Neural-network predictions for known or invented materials (not simulated directly)

monoclinic Sb2AsS2 (20-1) grown on monoclinic HfO2 (10-1) / ML-r2SCAN+rVV10 (remark: this method failed a lab check) / ideal work of separation 0.63 J/m2
Nb2Ru6B [#225], (331) surface / ML-r2SCAN+rVV10 / WF 4.55 eV
Mg2MnPN4 [#121] / ML-r2SCAN / formation energy -0.81 eV per atom
B2 HoRh (110) grown on rhombohedral Ni3S2 (10-11) / ML-r2SCAN+rVV10 (remark: this method failed a lab check) / ideal work of separation 2.46 J/m2
β-Al0.25In0.25Ga1.5O3/β-Al0.75In0.5Ga0.75O3 interface grown on β-In0.5Ga1.5O3(−201) / an ML model of a dielectric-dependent hybrid + SOC (remark: this method failed a lab check) / conduction band lineup (second layer measured from the first layer) 0.23 eV
SrTeSe2 [Pm], Cl on Se's site / ML-HSE06 (remark: further charges may be stable) / transition level ε(+/0) measured from the VBM 0.94 eV
neodymium orthoarsenate (NdAsO4) [#141] / ML-r2SCAN / static relative permittivity 9.3
La2CuScO6 [#14], (10-1) surface, from the bulk band edges / ML-HSE06 / IP 6.77 eV